Estimated by a model fitted to DFT

ML-HSE06 hybrid DFT gives the indium–arsenic complex (In_Hf–As_O) in HfZrO₄ in Pc (ordered alloy structure) (remark: shallow levels aren't counted) a transition level ε(0/2-) measured down from the CBM of 2.84 eV.

surrogate HSE06 hybrid DFT predicts that Nb on C's site next to Ta on C's site in 4H-SiC in P63mc (remark: shallow levels aren't counted) has a transition level ε(0/-) measured down from the CBM of 0.12 eV.

surrogate HSE06 hybrid DFT gives the potassium–tellurium complex (Kᵢ–Te_Si) in Si (remark: shallow levels aren't counted) a transition level ε(3+/2+) measured down from the CBM of 0.9 eV.

ML-HSE06 hybrid DFT predicts that Zr on Al's site next to interstitial Cr in α-Al2O3 in R-3c (remark: shallow levels aren't counted) has a transition level ε(0/-) measured down from the CBM of 1.1 eV.

ML-HSE06 hybrid DFT predicts that Sr on Zn's site next to interstitial N in InGaZnO4 in P2/m (an ordered alloy) (remark: shallow levels aren't counted) has a transition level ε(2+/+) measured down from the CBM of 2 eV.